amorphous Si42N30H28 (ρ = 2.262 g/cm³)
functional: ML-r2SCAN
remark: a learned potential made the glass
zero-frequency dielectric constant: 8.0

cubic ordered GaAs0.25P0.75 (P-43m), As–Ga antisite pair, charge: 0
functional: ML-r2SCAN
swap energy ΔE_swap for two nearby atoms: 2.90 eV

lead metagermanate/calcium titanate interface on a (001) K0.5Na0.5TaO3 substrate
functional: an ML model of a dielectric-dependent hybrid + spin-orbit coupling
remark: this method failed a lab check
band offset VBM(PbGeO3) − VBM(CaTiO3): 0.72 eV

cubic PdNbSe (210) surface (P2_13)
functional: ML-r2SCAN
work function Φ: 4.29 eV

CuAu(101)/hafnium oxide (210) (polar orthorhombic hafnia type) stack
functional: ML-r²SCAN+rVV10 with HSE06 band edges
Schottky barrier height for electrons: 2.97 eV

amorphous Ag58Al27H15 oxynitride with 34% N
functional: ML-r²SCAN+rVV10
remark: a learned potential made the glass
tensile modulus: 75 GPa

amorphous Te33Ti6Ge5Si56
functional: ML-r²SCAN with HSE06's shift
remark: a learned potential made the glass; this method failed a lab check
predicted Tauc optical gap: 1.06 eV

monoclinic Ba3Mo2O8 (C2/c)
functional: ML-r2SCAN
incompressibility: 67 GPa

V2Co5Ni5 (F-43m)
functional: ML-r2SCAN
unscreened plasma frequency: 2.84 eV

Mg4Te2SeO (I-42m)
functional: ML-r²SCAN+rVV10
incompressibility: 52 GPa

W3Sn on amorphous HfO2
functional: ML-r2SCAN
remark: a learned potential made the glass
unrelaxed W_ad: 0.74 J m-2

orthorhombic SrIrC (Cmmm)
functional: ML-r2SCAN
unscreened plasma frequency: 4.35 eV